The (101) surface of LaCoSb2 in P4/nmm was studied in ML-RPBE, where its RPBE-calculated nitrogen adsorption energy ΔE_N* equals 0.0 eV. Within an ML model of the study of adsorption in HSE06+D4 (starting from r2SCAN's structures), the (101) face of tetragonal Sc2TiRh3 in P4/mmm is found to have a CO adsorption energy (HSE06+D4) of -2.5 eV. Within an ML model of the study of adsorption in HSE06+D4 (starting from r2SCAN's structures), the (101) face of orthorhombic PtOsGe in Pnma is found to have an adsorption energy of hydrogen from HSE06 with the D4 dispersion correction of -0.9 eV. Within an ML model of the study of adsorption in HSE06+D4 (starting from r2SCAN's structures), the (100) face of cubic HgZn3S4 in P-43m is found to have an adsorption energy of hydrogen from HSE06 with the D4 dispersion correction of 0.9 eV. The (012) face of monoclinic Ba2SrGe2 in P2_1/c was studied in ML-RPBE, where its RPBE-calculated nitrogen adsorption energy ΔE_N* equals -0.2 eV. The (401) face of monoclinic Co15GaPt56 in C2/m was studied in an ML model of the study of adsorption in HSE06+D4 (starting from r2SCAN's structures), where its adsorption energy of hydrogen from HSE06 with the D4 dispersion correction equals -0.8 eV. Within ML-r²SCAN, the (11-20) face of trigonal TaSi3Ga2 in P-3m1 is found to have a H adsorption energy (r2SCAN) of -0.4 eV. Within ML-RPBE, the (-314) face of triclinic Ca2Y2GaSi4Ni2 in P1 is found to have a RPBE-calculated oxygen adsorption energy ΔE_O* of -1.7 eV. The (001) face of tetragonal Nb4MoGe5Sb5 in P4/n was studied in ML-RPBE, where its RPBE-calculated hydrogen adsorption energy ΔE_H* equals 0.1 eV. Within ML-RPBE, the (113) surface of Y2Nb9AlZnMo15 in Fmmm is found to have a RPBE-calculated nitrogen adsorption energy ΔE_N* of -2.1 eV. The (11-21) face of hexagonal NiCuSi in P-62m was studied in ML-r²SCAN, where its H adsorption energy (r2SCAN) equals -0.5 eV. Within an ML model of the study of adsorption in HSE06 (starting from r2SCAN's structures), the (001) surface of Mg2Pd in I4/mmm is found to have an energy of hydrogen adsorption with the Heyd–Scuseria–Ernzerhof (HSE06) functional of -0.2 eV.